ML estimates for known or invented materials (not calculations)

Formula, Functional, Remark, Result
Ti₀.₈Al₀.₂O₁.₉ in contact with 4H-SiC, ML-r²SCAN with hybrid band edges, a learned potential made the glass; this method failed a lab check, "conduction band offset (CBO, barrier for electrons) -0.3 eV"
Ag₃Sn/indium phosphide (110) Schottky junction, ML-DFT-r2SCAN, -, areal energy density of the interface 0.6 J/m^2